ML-r²SCAN+rVV10 with HSE06 band edges predicts that Bi(0001) on BeAl2O4(101) (olivine structure) has an electron injection barrier of 5.0 eV.
ML-r²SCAN+rVV10 with HSE06 band edges gives Nb2O5(110) (B-type pentoxide type) covered by Tl(0001) an electron injection barrier of 0.9 eV.
ML-r²SCAN+rVV10 with HSE06 band edges gives Tl(0001) on Sr-ended SrHfO3(101) (orthorhombic perovskite structure) an electron injection barrier of 2.7 eV.
ML-r²SCAN+rVV10 with HSE06 band edges predicts that SrO(110) (rock salt type) covered by Tl(0001) has an electron injection barrier of 1.6 eV.
ML-r²SCAN+rVV10 with HSE06 band edges predicts that ZnF2(110) (rutile type) covered by Pb(111) has an electron injection barrier of 0.6 eV.
ML-r²SCAN+rVV10 with HSE06 band edges predicts that NaTaO3(120) (orthorhombic perovskite type) covered by Bi(0001) has an electron injection barrier of 0.2 eV.
ML-r²SCAN+rVV10 with HSE06 band edges gives MgGa2O4(001) (spinel type) covered by Cu(111) an electron injection barrier of 1.7 eV.
ML-r²SCAN+rVV10 with HSE06 band edges predicts that KBr(110) (rock salt type) covered by Cr(110) has an electron injection barrier of 1.3 eV.